Estimates, from a fitted model

# ML-estimated fundamental gap [eV]; ML-estimated heat conductivity [W m⁻¹ K⁻¹]
cesium zinc molybdenum oxide (CsZn0.3Mo1.7O6) 3.29, 1.32
Te0.02B0.98 1.77, 46.9
yttrium zinc phosphide (YZn3P3) (P63/mmc) 0.82, 4.02
cadmium mercury telluride (Cd0.11Hg0.89Te) 0.15, 0.90
Ca3Al8Ag2SeO15 4.36, 2.60
KAgC2S2 2.92, 1.03
Mg0.92Ca0.08Cl2 7.48, 2.95
Sr3Cd3Ge2Se6O22 4.47, 1.20
terbium aluminum bismuth oxide (TbAl7Bi4O18) 3.51, 2.85
Li2MnTePd3S7 0.99, 2.01
F-43m Al2S2.22Te0.78 3.25, 2.91
Ba2SiSe4 3.00, 0.82
BiI0.7Br0.3O 1.80, 0.88
yttrium chromium oxide (Y2CrO6) 2.33, 3.81
NaCl0.95Br0.05O3 7.43, 1.55
P2/c HoSbO4 4.36, 5.1
Ca0.9Sr0.1ZrN2 1.89, 6.6
Na1.002Al0.624In0.4Si1.979O6 6.34, 3.84
Li0.7Zn0.5Ge1.3Ga0.5O3 3.79, 2.65
Sm2GeTeO4 2.33, 2.06
ytterbium mercury sulfide (Yb2HgS4) 2.12, 1.57
yttrium molybdenum nitride (YMoN3) 1.75, 7.7
potassium tantalum copper sulfide (K2TaCuS4) 2.93, 1.22
Hg7.5As4Cl5.4Br0.6 1.86, 0.473